Machine-learning estimates, not calculations

1. Pt(111) on Ti-ended Ti5Si3(10−11) (Mn5Si3 structure): ML-predicted r2SCAN+rVV10 (remark: this method has passed no lab check, and failed one on pairs that react) ideal work of separation 5.42 J/m2
2. Ti$_{3}$O(10$\bar{1}$0)/Na$_{2}$PtO$_{2}$(011): ML-predicted r2SCAN+rVV10 (remark: this method failed a lab check: work of separation) ideal work of separation 2.49 J/m2
3. Cmcm CrB(111) on Pbam Ca2SnO4(101): ML-predicted r2SCAN+rVV10 (remark: this method failed a lab check: work of separation) ideal work of separation 1.49 J/m2
4. Ni$_{3}$N(11$\bar{2}$1)/TiSi$_{2}$(010) [Cmcm]: ML-predicted r2SCAN+rVV10 ideal work of separation 4.17 J/m2
5. CuAu(101) deposited on BeAl$_{2}$O$_{4}$(101): ML-predicted r2SCAN+rVV10 (remark: this method failed a lab check: a work of adhesion's change between two substrates) ideal work of separation 1.1 J/m2
6. AgCuS(010)/ScF$_{3}$(100): ML-predicted r2SCAN+rVV10 ideal work of separation 0.6 J/m2
7. FePt (001)/K2PtCl4 (111) stack: ML-predicted r2SCAN+rVV10 (remark: this method failed a lab check: work of separation) ideal work of separation 1.55 J/m2
8. NdOCl(001)/TlBr(110): ML-predicted r2SCAN+rVV10 ideal work of separation 0.28 J/m2